Surrogate-model predictions

Within surrogate r2SCAN+rVV10, KCuO2(010) with a Cu(100) overlayer (remark: this method failed a lab check: work of separation) is found to have a W_sep of 0.32 J/m^2.
Within surrogate r2SCAN+rVV10, R-3m RbSmSe2(10-14) on F-43m TmNiSb(110) is found to have a W_sep of 1.04 J/m^2.
AlGaAs2(112) [zincblende (110)] with a Pt(111) overlayer was studied in surrogate r2SCAN+rVV10 (remark: this method failed a lab check: work of separation), where its W_sep equals 2.66 J/m^2.
Fm-3m Co2MnSi(211) on P63mc ZnO(10-10) was studied in surrogate r2SCAN+rVV10 (remark: this method failed a lab check: work of separation), where its W_sep equals 1.72 J/m^2.
Within surrogate r2SCAN+rVV10, Ta5N6(0001) with a Zr2Ni(110) overlayer is found to have a W_sep of 4.8 J/m^2.
LaNi2(100) with a ZrW2(110) overlayer was studied in surrogate r2SCAN+rVV10, where its W_sep equals 3.99 J/m^2.
Within surrogate r2SCAN+rVV10, RbSmO2(0001) with a Cu2GeS3(010) overlayer is found to have a W_sep of 0.46 J/m^2.
Within surrogate r2SCAN+rVV10, Si(110) with an YNbO4(010) overlayer is found to have a W_sep of 1.03 J/m^2.
Within surrogate r2SCAN+rVV10, DyNiSb(110) with a FeSi(110) overlayer is found to have a W_sep of 3.03 J/m^2.
Pd(100) with an Ir2Si(001) overlayer was studied in surrogate r2SCAN+rVV10, where its W_sep equals 3.73 J/m^2.
Hf2Ge(211) with a NbSe2(0001) overlayer was studied in surrogate r2SCAN+rVV10, where its W_sep equals 1.74 J/m^2.
TiC(100) with an YNi2(100) overlayer was studied in surrogate r2SCAN+rVV10, where its W_sep equals 2.93 J/m^2.